Machine-learning estimates, not calculations

{"compound": "Pm-3m MgAu(111) on I4mm BaSrTi2O6(110) [perovskite (100)]", "method": "estimated r²SCAN+rVV10", "remark": "this method failed a lab check: work of separation", "work per unit area to separate the interface into two free surfaces [J m-2]": 1.74}
{"compound": "Zr(0001)/baddeleyite-type HfO2(−111) stack", "method": "estimated r²SCAN+rVV10", "remark": "this method failed a lab check: a work of adhesion's change between two substrates", "reversible work per unit area to separate the interface into two free surfaces [J m-2]": 2.3}
{"compound": "P4/mmm CoPt(001)/Pm-3m TmAu(110)", "method": "estimated r²SCAN+rVV10", "work per unit area to separate the interface into two free surfaces [J m-2]": 3.78}
{"compound": "R-3m SrSn2As2(0001)/P42/mnm RuO2(110)", "method": "estimated r²SCAN+rVV10", "work per unit area to separate the interface into two free surfaces [J m-2]": 1.12}
{"compound": "Cmcm LaRh(010)/F-43m CdTe(110)", "method": "estimated r²SCAN+rVV10", "remark": "this method failed a lab check: work of separation", "work per unit area to separate the interface into two free surfaces [J m-2]": 1.22}
{"compound": "P-31m SrSb2O6(10-12)/Pm-3m K3OI(100)", "method": "estimated r²SCAN+rVV10", "work per unit area to separate the interface into two free surfaces [J m-2]": 1.7}
{"compound": "P63/mmc YCuO2(10-10)/F-43m ZnS(110)", "method": "estimated r²SCAN+rVV10", "work per unit area to separate the interface into two free surfaces [J m-2]": 0.77}
{"compound": "F-43m InSb(110) on Pm-3m KMgF3(100)", "method": "estimated r²SCAN+rVV10", "work per unit area to separate the interface into two free surfaces [J m-2]": 0.19}
{"compound": "P63/mmc TaS2(0001) on Pm-3m YZn(111)", "method": "estimated r²SCAN+rVV10", "work per unit area to separate the interface into two free surfaces [J m-2]": 2.44}
{"compound": "Ce(111) on NiSi2(110) (fluorite structure)", "method": "estimated r²SCAN+rVV10", "remark": "this method has passed no lab check, and failed one on pairs that react", "reversible work per unit area to separate the interface into two free surfaces [J m-2]": 3.02}
{"compound": "P4/mmm TiAl(101)/P-6m2 WC(10-11)", "method": "estimated r²SCAN+rVV10", "work per unit area to separate the interface into two free surfaces [J m-2]": 4.35}
{"compound": "R-3c AlF3(01-12)/R3m MoS2(0001)", "method": "estimated r²SCAN+rVV10", "work per unit area to separate the interface into two free surfaces [J m-2]": 0.21}